Estimated by a model fitted to DFT

{"formula": "SrMg(100) with a Zr3O(10-11) overlayer", "xc": "ML-estimated r²SCAN+rVV10", "work of separation [J m⁻²]": 2}
{"formula": "Ca2SnO4(010) with an YB6(111) overlayer", "xc": "ML-estimated r²SCAN+rVV10", "remark": "this method failed a lab check: work of separation", "work of separation [J m⁻²]": 2.03}
{"formula": "AgAlTe2(110) with an AlTi4N3(0001) overlayer", "xc": "ML-estimated r²SCAN+rVV10", "remark": "this method failed a lab check: work of separation", "work of separation [J m⁻²]": 2.37}
{"formula": "La2Sn2O7(100) with a SrRuO3(010) overlayer", "xc": "ML-estimated r²SCAN+rVV10", "remark": "this method failed a lab check: work of separation", "work of separation [J m⁻²]": 1.96}
{"formula": "Si(110) with a Rb2Se(110) overlayer", "xc": "ML-estimated r²SCAN+rVV10", "work of separation [J m⁻²]": 0.82}
{"formula": "V3B2(100) with a Ni5Ge3(100) overlayer", "xc": "ML-estimated r²SCAN+rVV10", "work of separation [J m⁻²]": 5.22}
{"formula": "Fm-3m Ag(100) on Pnma SrSnO3(010)", "xc": "ML-estimated r²SCAN+rVV10", "remark": "this method failed a lab check: work of separation", "work of separation [J m⁻²]": 1.3}
{"formula": "In(101) on MoB(110) (α-MoB structure)", "xc": "ML-estimated r²SCAN+rVV10", "remark": "this method has passed no lab check, and failed one on pairs that react", "work of separation [J m⁻²]": 2.04}
{"formula": "P-3m1 SiTe2(10-10) on Cmc21 MoP2(111)", "xc": "ML-estimated r²SCAN+rVV10", "work of separation [J m⁻²]": 1.12}
{"formula": "I-42d AgGaTe2(101) on Fm-3m Li2Te(110)", "xc": "ML-estimated r²SCAN+rVV10", "work of separation [J m⁻²]": 0.33}
{"formula": "V6C5(0001) with a Ni3Ge(111) overlayer", "xc": "ML-estimated r²SCAN+rVV10", "work of separation [J m⁻²]": 4.92}
{"formula": "P4/mmm MnPt(001) on P-6m2 TaN(10-10)", "xc": "ML-estimated r²SCAN+rVV10", "work of separation [J m⁻²]": 3.54}